Compound	Symmetry	System	Functional	Remark	Result
Sr2P2S6	P-421m	S vacancy	ML-DD-RSH-CAM	further charges may be stable	(+/0) charge transition level above the VBM 1.11 eV
Li2PtAs	F-43m	(110) surface	ML-r²SCAN	-	vacuum work function 3.95 eV
RaCoIO6	No. 149	(10-10) facet	an ML model of the study of adsorption in HSE06 (starting from r²SCAN's structures)	-	OH adsorption energy (HSE06) 0.86 eV
Hf5Mg6Sc5Mn4	P-6m2	-	ML-r²SCAN	-	shear modulus 35.3 GPa